Estimates from a network trained on simulations (not calculations):

[ML-r2SCAN] Eu6Te [C2/m], (001) surface: surface energy = 0.47 J/m2
[ML-r2SCAN] SnMgCu2Te4 [I-42m], (001) surface: surface energy = 0.28 J/m2
[ML-r2SCAN] ZrSe5 [Cmcm]: E_form = -0.80 eV/atom
[ML-HSE06+SOC] GaAs1−xPx (x = 0.1875)–InxGa1−xP (x = 0.125) heterointerface (substrate: GaAs(001)) (remark: this method failed a lab check): band offset CBM(second layer) − CBM(first layer) = 0.04 eV
[ML-r2SCAN] SnZnCu2SeS3 [P1], neutral Va_{S}, S-rich conditions: E_f = 1.91 eV
[ML-r2SCAN+rVV10] bilayer of CaHTe (remark: this method failed a lab check): work of separation = 0.287 J/m2
[ML-RPBE] PtGaZn4NdSr [P21/c], (011) surface: *OH adsorption energy ΔE from RPBE = -1.32 eV
[ML-r2SCAN+U] Sr4WO6 [C2/c], (11-1) surface, from the bulk band edges: valence band maximum below the vacuum level = 2.21 eV
[ML-r2SCAN] Au2Pd9V [P4/mmm], neutral Va_{Au}, Au-rich conditions: E_f = 1.40 eV
[ML-r2SCAN] Mg4CaSrTe2O12 [Cmc21]: direction-averaged phonon thermal conductivity of the isotopically pure crystal at room temperature from the Boltzmann transport equation with r2SCAN = 3.8 W/m-K
[ML-r2SCAN] BiLuLaLiO6 [P21], calculated at 300 K: lattice contribution to thermal conductivity in the isotopically pure limit = 2.38 W/m-K
[ML-r2SCAN] Ba2SrWN4 [Pmn21]: predicted E_gap = 2.06 eV
[ML-r2SCAN] amorphous Fe62Zr38 (at.%) (remark: a learned potential made the glass): mass density = 7.20 g/cm^3
[ML-r2SCAN with HSE06 band edges] Zn4CdSe5 [I-4m2], Se_{i}, optimal growth conditions for forming the defect (remark: further charges may be stable): formation energy (E_F = E_g/2) = 1.95 eV
[ML-HSE06+SOC] AlxGa1−xAs (x = 0.5)–indium phosphide heterointerface (substrate: GaAs(001)) (remark: this method failed a lab check): band offset CBM(second layer) − CBM(first layer) = -0.55 eV
[ML-r2SCAN] IrCuFe2Zn2Ta2 [F-43m]: Drude plasma energy ħΩ_p = 2.66 eV